Estimated by a model fitted to DFT

{"formula": "4H-SiC", "sg": "P63mc", "case": "single O interstitial directly beside Fe at an interstitial site", "xc": "surrogate HSE06", "energy released by the reaction Fe_i(+1) + O_i(+1) → Fe_i–O_i(+2) [eV]": 1.19}
{"formula": "zinc-blende ZnS", "case": "first-neighbour pair formed by Ta occupying one Zn site and the Te-on-S substitution", "xc": "ML-estimated HSE06", "pair binding energy for a Fermi level at the conduction band's bottom [eV]": 0.36}
{"formula": "HfO2", "sg": "Pca21", "case": "Si on the O sublattice paired with one S atom in place of a host O atom at nearest-neighbour distance", "xc": "surrogate HSE06", "binding energy associated with S_O(+2) + Si_O(+6) → S_O–Si_O(+8) [eV]": -0.68}
{"formula": "h-BN", "sg": "P63/mmc", "case": "complex of N replacing a B atom and a W atom occupying a B site", "xc": "ML-HSE06", "energy lowering upon pairing, N_B(+1) + W_B(+2) → N_B–W_B(+3) [eV]": -0.33}